Formula  Space group  Functional  ΔE to next CB [eV]
La4Sn3O8S4  P2/c  ML-r2SCAN  0.4
Na2ZrW2O7  P-1  ML-r2SCAN  0.2
Zn2BeCl6  C2/c  ML-r2SCAN+rVV10  0.7
Cu2As2S5  P-1  ML-r2SCAN  0.2
RbLiTlCl3  P2_1/m  ML-r2SCAN+rVV10  0.4
K8Ba6Br6O7  I-4m2  ML-r2SCAN+rVV10  0.3
Rb2CeSc2Se6  C2/m  ML-r2SCAN+rVV10  0.1
Cs2NaLaF6  R3c  ML-r2SCAN  0.0
BaCr2O7  P2_1  ML-r2SCAN  0.0
AlO2  P2_1/m  ML-r2SCAN+rVV10  0.3
KSi2Sb3C3O8  R-3c  ML-r2SCAN  0.0
YRbI4  C2/m  ML-r2SCAN+rVV10  0.3
RaCu2SnSe3S  P1  ML-r2SCAN+rVV10  1.4
C12H17BiO3S  P-1  ML-r2SCAN+rVV10  0.1
Li9Ni6Ge2BiO18  C2  ML-r2SCAN  0.3
Rb2CO3  Pnma  ML-r2SCAN  1.0
Mg56Si7N48Te  F222  ML-r2SCAN  1.0
RbTa4Br11  Pmma  ML-r2SCAN+rVV10  0.0
Ba3CaSn12Pb4Se20  P-1  ML-r2SCAN+rVV10  0.2
MgWO4  P2/c  ML-r2SCAN  0.2
Cu2SnGeS4  Pmn2_1  ML-r2SCAN  0.0
LiGe(NH2)3  P2_1/c  ML-r2SCAN+rVV10  0.4
Ba2SiS8O28  P21/c  ML-r2SCAN  0.3
Ga2Te3  P2_1/c  ML-r2SCAN+rVV10  0.0
SiNF  P4/nmm  ML-r2SCAN  0.7
RbK2Ca2Cl7  I4/mmm  ML-r2SCAN+rVV10  0.3
Cd3O2(SO4)  P-1  ML-r2SCAN  2.9
RbMgNbO4  F-43m  ML-r2SCAN  0.3
NaCaLaF6  P3  ML-r2SCAN  0.0
CaAgDyTe3  Cmcm  ML-r2SCAN+rVV10  0.1
H14N7Cl2O3  P312  ML-r2SCAN+rVV10  0.7
NaLiSiF6  P312  ML-r2SCAN  3.2